Sc8As4Se3 (space group C2/m, #12); ML-r2SCAN+rVV10; reflectance (λ = 450 nm): 32 %
K2NiC25N(PF6)F4 (space group P1, #1); ML-r2SCAN+rVV10; spontaneous magnetization: 0.02 T
Sc4Nb2SiGeTe2N3 (space group C2/m, #12); ML-r2SCAN; imaginary part of the interband dielectric function at 3 eV: 12
CdIrTe4 (space group P2/m, #10); ML-r2SCAN+rVV10; volume: 27 A^3/atom
SiNi4Ir2S12 (space group R3, #146); ML-r2SCAN+rVV10; maximum on-site magnetic moment: 1.1 Bohr magnetons
BaZn2Si7Au8 (space group P4mm); ML-r2SCAN; Debye temp.: 216 K
cesium tetrafluoroargentate(III) (space group P-3, #147); ML-PBEsol+U; infrared intensity I_IR of the strongest IR-active phonon: 359 km/mol
Sc4AgPd5 (space group P4/mmm, #123); ML-r2SCAN; plasma frequency along the direction where it is highest: 5.6 eV
Ni2GaS3 (space group Cc); ML-r2SCAN; DOS at the Fermi level: 0.16 per eV per atom
Li2ZnSnTeS3 (space group Cm, #8); ML-r2SCAN+rVV10 and r2SCAN; averaged LO-phonon energy E_LO: 38 meV
In2Ga2Se3S3 (space group C2, #5); ML-r2SCAN+rVV10; vibrational contribution to the free energy at 1000 K: -404 meV per atom
Cu3Au2Ge (space group Cmmm, #65); ML-r2SCAN; smallest principal value of unscreened ħω_p: 6.4 eV
Zr4Ta8Ga9Ge3 (space group Imm2, #44); ML-r2SCAN; imaginary part of the interband dielectric function at 0.75 eV: 37
Ag29Ni3Ge4 (space group C2/m, #12); ML-r2SCAN; total magnetic moment per atom: 0.00 Bohr magnetons per atom
Mg4Al6Se11S2 (space group P2/m, #10); ML-r2SCAN+rVV10; vibrational contribution to the free energy at 600 K: -133 meV per atom
Ti4Mo3Ir (space group P-6m2); ML-r2SCAN; smallest intraband plasma frequency: 4.2 eV
Sr2Mn2CrF14 (space group P2); ML-r2SCAN+U; maximum on-site magnetic moment: 3.4 Bohr magnetons
MnZnCuO3 (space group C2/m, #12), calculated at 300 K; ML-r2SCAN; off-diagonal contribution to lattice thermal conductivity in percent: 4
Ru5AuPt6 (space group Immm, #71); ML-r2SCAN; plasma frequency along the direction where it is highest: 4.7 eV
Ba3Yb8Cr12P2Rh21 (space group P-3m1); ML-r2SCAN; incompressibility K: 93 GPa
Rb3Na3MnF8 (space group R-3m); ML-r2SCAN+U+rVV10 shifted to the HSE06 gap; refractive index for 589 nm light polarised normal to the c axis: 1.4
Cs3NaP2O7 (space group C2221, #20); ML-r2SCAN + spin-orbit coupling; SOC-corrected r2SCAN band gap: 5.3 eV
AlCu9In2 (space group R-3m, #166); ML-r2SCAN; reflectance (λ = 650 nm): 72 %
Cs2TlAlBr6 (space group P21/c, #14); ML-r2SCAN+rVV10 shifted to the HSE06 gap; photovoltaic efficiency limit of a 0.5 μm film from direct optical transitions: 0 %